{"compound": "Pd2Si on 3C-SiC(110)", "method": "ML-r²SCAN with HSE06 band edges", "remark": "this method failed a lab check", "electron barrier [eV]": 0.57}
{"compound": "film of Pt2Sn3 on GaN(0001)", "method": "ML-r²SCAN with HSE06 band edges", "remark": "this method failed a lab check", "electron barrier [eV]": 0.98}
{"compound": "Pd2As on InAlP2(001)", "method": "ML-r²SCAN with HSE06 band edges", "remark": "this method failed a lab check", "electron barrier [eV]": 1.26}
{"compound": "film of Pt2Si on ZnS(001)", "method": "ML-r²SCAN with HSE06 band edges", "remark": "this method failed a lab check", "electron barrier [eV]": 1.63}
{"compound": "film of YH2 on ZnO(0001)", "method": "ML-r²SCAN with HSE06 band edges", "remark": "this method failed a lab check", "electron barrier [eV]": -0.39}
{"compound": "PtIn2 on Ga2AsP(001)", "method": "ML-r²SCAN with HSE06 band edges", "remark": "this method failed a lab check", "electron barrier [eV]": 1.26}
{"compound": "film of HfSi on AlN(000-1)", "method": "ML-r²SCAN with HSE06 band edges", "remark": "this method failed a lab check", "electron barrier [eV]": 2.23}
{"compound": "film of Hf3Rh5 on Ge(111)", "method": "ML-r²SCAN with HSE06 band edges", "remark": "this method failed a lab check", "electron barrier [eV]": 0.59}
{"compound": "film of YZn12 on β-Ga2O3(-201)", "method": "ML-r²SCAN with HSE06 band edges", "remark": "this method failed a lab check", "electron barrier [eV]": 0.00}
{"compound": "HfPd3 on SiGe(110)", "method": "ML-r²SCAN with HSE06 band edges", "remark": "this method failed a lab check", "electron barrier [eV]": 0.69}
{"compound": "film of TiRe on GaN(0001)", "method": "ML-r²SCAN with HSE06 band edges", "remark": "this method failed a lab check", "electron barrier [eV]": 0.30}
{"compound": "ScIr on Si(001), with segregated F", "method": "ML-r²SCAN with HSE06 band edges", "remark": "this method failed a lab check", "electron barrier [eV]": 0.27}